Ba6 F12 Se2 Sr3 (space group P-1, triclinic); ML-r2SCAN meta-GGA; mean longitudinal polar phonon 32.5 meV
MgSc2O4 (magnesium scandium oxide) (space group Cmcm, orthorhombic); ML-r2SCAN meta-GGA; mean longitudinal polar phonon 74.7 meV
Ca4SmHoNb2O12 (space group P21/c); ML-r2SCAN meta-GGA; mean longitudinal polar phonon 69.3 meV
Cu1 F2 Mg1 O1 (space group P2/m, monoclinic); ML-r2SCAN meta-GGA; mean longitudinal polar phonon 60.0 meV
Rb2AuNbSe4 (rubidium gold niobium selenide) (space group Fddd, orthorhombic); ML-r2SCAN+rVV10 and r2SCAN; mean longitudinal polar phonon 12.2 meV
Au3 O12 Sb2 Ta1 (space group P21/c, monoclinic); ML-r2SCAN meta-GGA; mean longitudinal polar phonon 61.6 meV
BaAl4O7 (barium aluminum oxide) (space group Pmn21, orthorhombic); ML-r2SCAN meta-GGA; mean longitudinal polar phonon 39.1 meV
KZn4Sb3O12 (space group R3); ML-r2SCAN meta-GGA; mean longitudinal polar phonon 60.9 meV
Na3PaSe4 (space group Cmmm); ML-r2SCAN meta-GGA; mean longitudinal polar phonon 25.0 meV
Sr2ZnMoN4 (strontium zinc molybdenum nitride) (space group Pmn21, orthorhombic); ML-r2SCAN meta-GGA; mean longitudinal polar phonon 53.6 meV
SrBaMgP2 (strontium barium magnesium phosphide) (space group Cmc21, orthorhombic); ML-r2SCAN+rVV10 and r2SCAN; mean longitudinal polar phonon 32.2 meV
In4 S10 Se1 Te1 (space group P1, triclinic); ML-r2SCAN+rVV10 and r2SCAN; mean longitudinal polar phonon 23.4 meV
Ge2 Hf3 O15 Pb5 (space group P1, triclinic); ML-r2SCAN meta-GGA; mean longitudinal polar phonon 48.6 meV
CsBiCl4 (cesium bismuth chloride) (space group I41/a, tetragonal); ML-r2SCAN meta-GGA; mean longitudinal polar phonon 19.8 meV
H6 La1 O6 Y1 (space group P1, triclinic); ML-r2SCAN meta-GGA; mean longitudinal polar phonon 56.7 meV
Tl2Pb(OH)6 (space group R-3); ML-r2SCAN meta-GGA; mean longitudinal polar phonon 34.2 meV
Ca3PtP2 (calcium platinum phosphide) (space group I-42d, tetragonal); ML-r2SCAN meta-GGA; mean longitudinal polar phonon 29.0 meV
Ag2 Hf1 S2 Se2 Sn1 (space group C2, monoclinic); ML-r2SCAN+rVV10 and r2SCAN; mean longitudinal polar phonon 20.1 meV
Sc-Ni-Bi-Pd compound Sc4NiBi4Pd3 (space group F-43m, cubic); ML-r2SCAN meta-GGA; mean longitudinal polar phonon 24.6 meV
Hg8 P2 Se7 (space group P2221, orthorhombic); ML-r2SCAN meta-GGA; mean longitudinal polar phonon 12.0 meV
KC3O5N4H (space group P21/c, monoclinic); ML-r2SCAN meta-GGA; mean longitudinal polar phonon 30.2 meV
ordered SrTe0.75Se0.25 (space group P2/c, monoclinic); ML-r2SCAN+rVV10 and r2SCAN; mean longitudinal polar phonon 21.1 meV
Ba1 Cd1 Hf1 Ni6 O10 (space group Fm-3m, cubic); ML-r2SCAN meta-GGA; mean longitudinal polar phonon 57.1 meV
O1 Ra1 Se1 Sr1 (space group R3m, rhombohedral); ML-r2SCAN+rVV10 and r2SCAN; mean longitudinal polar phonon 34.2 meV